# Approximate values from a learned model for materials that may not exist

Calculations on La2AlPt4Au3 (P-4m2) with ML-r2SCAN yield an ε2^inter(0.5 eV) of 72.
With ML-r2SCAN, we obtain for Dy3WO6(GdO3) (P63) a maximum g33 over all directions of 22 mV m/N.